Estimates, from a fitted model

# ML-estimated cell parameter a [angstroms]; ML-estimated thermal conductivity k [W/(m K)]; ML-estimated highest optical mode frequency [wavenumbers]
Hf₃Ni₃Au₄ (No. 220) | 6.271 5.0 215
SrAg2.28Ge1.72 (I4/mmm) | 4.647 32.4 206
BaZr₄Pt₃O₁₂ (No. 204) | 7.52 3.50 748
Sr₃TbRhS₀.₂₅O₅.₇₅ (No. 167) | 9.46 1.60 603
BaNaAs (No. 194) | 6.79 1.40 181
Ta₀.₉₃Fe₀.₀₇ (No. 194) | 5.930 21.2 214
Ba₃Tm₂O₅F₂ (No. 139) | 4.208 1.55 605
Lu0.85Tb0.15PO4 (I41/amd) | 7.21 7.1 1077
Ga3RhY (Pm-3m) | 5.609 14.8 263
EuMg₂Ge₂ (No. 139) | 4.420 3.87 273
InAg₀.₀₄H₀.₉₆Se₂ (No. 122) | 6.75 1.96 1487
Mo₃Os₀.₄Ru₀.₆ (No. 223) | 5.022 15.3 290
Cs₂SeBr₆ (No. 225) | 10.89 0.500 220
Sn₃As₄ (No. 176) | 8.86 6.9 211
YAu₃In₇ (No. 167) | 9.36 21.4 174
Co₂₀.₆₄Sn₂.₃₆B₆ (No. 225) | 9.96 8.5 574
K₂ZrCl₆O₁₈ (No. 148) | 8.98 1.39 1086
Hf₀.₂Zr₀.₈ (No. 194) | 3.700 19.1 158
Ba0.33Sr0.67ZrO3 (Pm-3m) | 4.215 4.09 721
LuFe₀.₈₁Mn₀.₁₉O₃ (No. 185) | 6.52 4.85 695
Pr2ZnSi (P4/mmm) | 4.445 4.73 257
TiPd2Pt (Fm-3m) | 4.640 18.0 214
Sr₁.₃₄Ba₀.₆₆CoO₂Cu₂S₂ (No. 139) | 4.003 1.60 533
HoCoNi (Fd-3m) | 6.83 10.4 254
EuLa₂Te₄ (No. 220) | 11.14 0.83 157
Y3Ti3O11 (Pn-3) | 9.75 2.70 775
Mn2SnV (Fm-3m) | 5.779 9.2 269
Er₀.₂₅Dy₀.₇₅ (No. 194) | 4.102 8.6 127
Ce₄B (No. 129) | 5.904 8.6 386
FeCl (No. 141) | 3.743 3.00 280
NdAlIn (P63/mmc) | 4.455 14.3 299
GdCr₆Ga₆ (No. 191) | 6.70 5.7 319